Within ML-r2SCAN meta-GGA, the ZnS (110)–ZrGe interface is found to have an interfacial energy γ of -0.15 J m-2.

Within ML-r2SCAN+rVV10 with HSE06 band edges, V (110)/KTaO3 (110) is found to have an electron barrier height of -0.35 eV.

amorphous As93Ti7 oxynitride with 22% N was studied in an ML model of a learned potential, where its dens. equals 3.98 g/cc.

Within ML-r2SCAN meta-GGA, LaGe3W3Au3 (space group P42/mnm) is found to have a ρ(300 K) of 83 μΩ-cm.

A (110)-oriented surface of pyrochlore Ca2Ta2O7 was studied in ML-r2SCAN meta-GGA, where its γ_surf equals 1.57 J m-2.

amorphous Sr78Ga22 oxynitride with 43% N was studied in ML-r2SCAN+rVV10 (remark: a learned potential made the glass), where its formation energy equals -1.90 eV/atom.

Ba3Sr9Al5Sb6P7 (space group P-1) was studied in ML-DD-r2SCANH with spin-orbit coupling, where its estimated electronic band gap equals 1.38 eV.

Rb2AlCr4GaO16 (space group C2/m) was studied in ML-r2SCAN meta-GGA, where its effective hole mass equals 5.8 mₑ.